* C8H8Br2CoN2S2 [No. 15]: ML-r2SCAN+rVV10 electron effective mass m* 14.9 m_e
* Ag2SSe3SiSr [No. 1], vacancy-mediated Si self-diffusion, ion charge: 1, path: the easiest: ML-r2SCAN+rVV10 on a learned potential's paths activation barrier for hopping 1.15 eV
* CdCsSmTe3 [No. 63], (010) slab, from the bulk band edges: ML-r2SCAN+rVV10 (remark: 4f levels left out) VBM depth below vacuum 3.02 eV
* ZnEu12Ag3 [P4/mmm]: ML-DFT (r2SCAN) bulk modulus 21.8 GPa
* amorphous SiO2/HfO2 with a dipole layer of Ra oxide: ML-DFT (r2SCAN) (remark: a learned potential made the glass; this method failed a lab check; the HfO2 is largely crystalline) ΔVt -1.120 V
* TiSn2Co2 [I4/mmm], (105) surface: ML-DFT (r2SCAN) work function φ 4.42 eV
* LiZnSbO4 [P4322], (001) surface, from the bulk band edges: ML-DFT (r2SCAN) VBM depth below vacuum 6.88 eV
* Cu2GeAlTe4 [I-42m]: ML-r2SCAN+rVV10 bulk modulus 53 GPa
* AlH3Sm [No. 63], (131) slab: ML-DFT (r2SCAN) surface formation energy 0.89 J m⁻²
* Ca3GaNi12C6 [P3]: ML-DFT (r2SCAN) bulk modulus 156 GPa
* AgGa3P2Se2 [No. 115]: ML-HSE06 with spin-orbit coupling where it matters, averaged at 300 K, over all directions HSE06 mean hole effective mass m_h* 0.71 m_e
* kononovite (FMgNaO4S): ML-DFT (r2SCAN) hole effective mass 8.8 m_e
* Ac3Pb3S9Se3Y [No. 161]: ML-DFT (r2SCAN) bulk modulus 56 GPa
* ThTe2 (thorium ditelluride) [No. 129]: ML-r2SCAN+rVV10 bulk modulus 68 GPa
* Hg2PdZn [No. 123]: ML-DFT (r2SCAN) shear modulus 18.7 GPa
* O7Pu4S [No. 225]: ML-hybrid DFT (HSE06) estimated band-gap energy 1.48 eV